Machine-learning estimates (not calculations)

* orthorhombic KMoO₂(PO₄) [Fddd]: ML-r2SCAN meta-GGA (remark: without LO-TO splitting) highest optical phonon frequency at Γ 1153 1/cm
* orthorhombic MoRhP [Pnma]: ML-r2SCAN meta-GGA (remark: without LO-TO splitting) highest optical phonon frequency at Γ 426 1/cm